| Formula | Functional | Remark | Young's modulus E [GPa] |
|---|---|---|---|
| amorphous Y0.51Ti0.27Zr0.22O1.745 | ML-r2SCAN+rVV10 | a learned potential made the glass | 123 |
| amorphous Sn0.59Ta0.41 | ML-r2SCAN+rVV10 | a learned potential made the glass | 78 |
| amorphous Ge0.19Te0.17Se0.07S0.57 | ML-r2SCAN+rVV10 | a learned potential made the glass | 14.2 |
| amorphous Al0.47Li0.32Si0.21O1.285 | ML-r2SCAN+rVV10 | a learned potential made the glass | 98 |